Machine-learning estimates, not calculations

At the ML-predicted r²SCAN+rVV10 level, GdSb(100) (Fm-3m) covered by NdMg2(100) (Fd-3m) shows a work of separation of 1.89 J/m^2.
At the ML-predicted r²SCAN+rVV10 level, Fm-3m LaH2(111) on Cmcm BaCu4S3(010) (remark: this method failed a lab check: work of separation) shows a work of separation of 1.07 J/m^2.
According to ML-predicted r²SCAN+rVV10, AuSn(0001) (P63/mmc) covered by V3Si(111) (Pm-3n) has a work of separation of 3.31 J/m^2.
At the ML-predicted r²SCAN+rVV10 level, TiSe2(0001) (P-3m1) covered by YSi2(001) (I41/amd) shows a work of separation of 0.45 J/m^2.
According to ML-predicted r²SCAN+rVV10, Bi2SiO5(100) (Cmc21) covered by NbIr3(100) (Pm-3m) (remark: this method failed a lab check: work of separation) has a work of separation of 3.41 J/m^2.
According to ML-predicted r²SCAN+rVV10, Pnma PtGe(001) on R-3m CuAlO2(01-12) (remark: this method failed a lab check: work of separation) has a work of separation of 0.87 J/m^2.
At the ML-predicted r²SCAN+rVV10 level, HgCdTe2(001) (P-4m2) [zincblende (100)] covered by Si(111) (Fd-3m) shows a work of separation of 1.33 J/m^2.
According to ML-predicted r²SCAN+rVV10, Pm-3m SrTl(110) on P42/mnm IrO2(100) has a work of separation of 2.83 J/m^2.
According to ML-predicted r²SCAN+rVV10, Im-3m Nb(110) on Fm-3m Co2MnGe(110) has a work of separation of 4.52 J/m^2.
At the ML-predicted r²SCAN+rVV10 level, Nb3Pt(110) (Pm-3n) covered by SrMg(111) (Pm-3m) shows a work of separation of 2.87 J/m^2.
At the ML-predicted r²SCAN+rVV10 level, Zr3GeO8(101) (I-42m) covered by BP(110) (F-43m) shows a work of separation of 1.6 J/m^2.
At the ML-predicted r²SCAN+rVV10 level, DyCl3(010) (Cmcm) covered by Mo2N(100) (I41/amd) (remark: this method failed a lab check: work of separation) shows a work of separation of 0.84 J/m^2.
At the ML-predicted r²SCAN+rVV10 level, BaAl2O4(0001) (P6322) covered by CaI2(0001) (P-3m1) shows a work of separation of 0.24 J/m^2.
According to ML-predicted r²SCAN+rVV10, I4/mmm NbGa3(001) on Pnma PdGe(011) has a work of separation of 2.1 J/m^2.
According to ML-predicted r²SCAN+rVV10, Bi2O2Se(103) (I4/mmm) covered by Pd(110) (Fm-3m) (remark: this method failed a lab check: work of separation) has a work of separation of 1.93 J/m^2.
According to ML-predicted r²SCAN+rVV10, Ag(100) (Fm-3m) covered by ZrS(001) (P4/nmm) has a work of separation of 1 J/m^2.
According to ML-predicted r²SCAN+rVV10, R-3m Bi4Se3(0001) on P-3m1 ZrSe2(0001) (remark: this method failed a lab check: work of separation) has a work of separation of 0.34 J/m^2.
At the ML-predicted r²SCAN+rVV10 level, P-3m1 BaMg2Sb2(0001) on P212121 ZnO2H2(010) shows a work of separation of 1.56 J/m^2.
At the ML-predicted r²SCAN+rVV10 level, P63/mmc SrIn2P2(10-10) on P-4m2 InGaP2(100) [zincblende (110)] shows a work of separation of 0.83 J/m^2.
At the ML-predicted r²SCAN+rVV10 level, Zn(0001)/wurtzite-type BeO(11−20) (remark: this method failed a lab check: a work of adhesion's change between two substrates) shows a work of separation of 0.35 J/m^2.
According to ML-predicted r²SCAN+rVV10, AlInP2(100) (P-4m2) [zincblende (110)] covered by NiSb2(110) (Pnnm) (remark: this method failed a lab check: work of separation) has a work of separation of 1.25 J/m^2.
According to ML-predicted r²SCAN+rVV10, ZnO(10-10) (P63mc) covered by SrSn(010) (Cmcm) (remark: this method failed a lab check: work of separation) has a work of separation of 1.68 J/m^2.
According to ML-predicted r²SCAN+rVV10, KAs(001) (P212121) covered by TiAlN2(001) (P4/mmm) [rock salt (100)] (remark: this method failed a lab check: work of separation) has a work of separation of 0.36 J/m^2.
According to ML-predicted r²SCAN+rVV10, AgBr(100) (Fm-3m) covered by Fe3Al(111) (Fm-3m) (remark: this method failed a lab check: work of separation) has a work of separation of 1.74 J/m^2.
According to ML-predicted r²SCAN+rVV10, InAs(110) (F-43m) covered by AgAlO2(10-10) (P63/mmc) has a work of separation of 0.75 J/m^2.
According to ML-predicted r²SCAN+rVV10, Amm2 BaTiO3(100) on Imma Zn2SnO4(001) [spinel (100)] has a work of separation of 1.52 J/m^2.
At the ML-predicted r²SCAN+rVV10 level, P63/mmc Zr(0001) on Fm-3m ScN(100) (remark: this method failed a lab check: work of separation) shows a work of separation of 2.29 J/m^2.
According to ML-predicted r²SCAN+rVV10, Pm-3m Sc3InN(100) on Fd-3m LaMg2(100) has a work of separation of 1.92 J/m^2.
According to ML-predicted r²SCAN+rVV10, LaP(100) (Fm-3m) covered by CdS(100) (F-43m) has a work of separation of 1.2 J/m^2.
At the ML-predicted r²SCAN+rVV10 level, CdS(10-10) (P63mc) covered by TaNi3(001) (Pmmn) (remark: this method failed a lab check: work of separation) shows a work of separation of 1.79 J/m^2.
At the ML-predicted r²SCAN+rVV10 level, ScAl3(100) (Pm-3m) covered by Ni(111) (Fm-3m) shows a work of separation of 4.28 J/m^2.
At the ML-predicted r²SCAN+rVV10 level, Tl(0001)/C40-type NbSi2(0001) (remark: this method has passed no lab check, and failed one on pairs that react) shows a work of separation of 1.51 J/m^2.